Surrogate-model predictions

polar orthorhombic HfO2, O interstitial immediately neighbouring a vacant Hf site | ML-estimated HSE06 | charge-neutral pair binding energy 2.22 eV
α-Al2O3, vacancy left by a missing O atom paired with a single P atom replacing O at nearest-neighbour distance | surrogate HSE06 | binding energy (positive if they attract) (P_O(0) + v_O(+2) → P_O–v_O(+2)) 1.32 eV
crystalline InGaZnO4, with Ga and Zn ordered in rows, substitutional Cd on the Ga site with substitutional As on the Ga site as its nearest neighbour | ML-predicted HSE06 | binding energy (positive if they attract) (As_Ga(+2) + Cd_Ga(-1) → As_Ga–Cd_Ga(+1)) 0.9 eV
CuAu-I ordered In0.5Ga0.5As (P-4m2), sodium in an interstitial position adjacent to vanadium in an interstitial position, ordered alloy phase | ML-predicted HSE06 | pair binding energy (neutral defects, > 0 is attractive) 0.08 eV